BiCl6Na3 [R-3]; ML-r²SCAN+rVV10 shifted to the HSE06 gap; long-wavelength Δn: 0.010
ordered Sr0.5Ca0.5H2 [Cmc21]; ML-r²SCAN shifted to the HSE06 gap; long-wavelength Δn: 0.021
Ba7Br19IP2U3 [Amm2]; ML-r²SCAN+rVV10 shifted to the HSE06 gap; long-wavelength Δn: 0.09
ordered K0.625Na0.375Cl [R-3m]; ML-r²SCAN+rVV10 shifted to the HSE06 gap; long-wavelength Δn: 0.0010
O11S2Ta2 [C2/c]; ML-r²SCAN shifted to the HSE06 gap; long-wavelength Δn: 0.08
BaO4Sn3 [P-3]; ML-r²SCAN shifted to the HSE06 gap; long-wavelength Δn: 0.08
FrCsCe2V2O10 [P-1]; ML-r²SCAN shifted to the HSE06 gap; long-wavelength Δn: 0.09
GaKMgTe3 [Cm]; ML-r²SCAN+rVV10 shifted to the HSE06 gap; long-wavelength Δn: 0.14
ScCrMoO6 [P42nm]; ML-r²SCAN+U shifted to the HSE06 gap; long-wavelength Δn: 0.09
Ge12H12N2O5W [P-1]; ML-r²SCAN+rVV10 shifted to the HSE06 gap; long-wavelength Δn: 0.16
AcCs3La2Se6 [C2/m]; ML-r²SCAN+rVV10 shifted to the HSE06 gap; long-wavelength Δn: 0.08
F5Mg2NaO2Sr2 [I4/mmm]; ML-r²SCAN+rVV10 shifted to the HSE06 gap; long-wavelength Δn: 0.024
MgRb2Sb2Sr [P-4m2]; ML-r²SCAN+rVV10 shifted to the HSE06 gap; long-wavelength Δn: 0.04
IrO8Ta3 [Cmcm]; ML-r²SCAN shifted to the HSE06 gap; long-wavelength Δn: 0.4
BaCa4Se5 [Immm]; ML-r²SCAN+rVV10 shifted to the HSE06 gap; long-wavelength Δn: 0.007
Cl2ORb4 [I4/mmm]; ML-r²SCAN+rVV10 shifted to the HSE06 gap; long-wavelength Δn: 0.03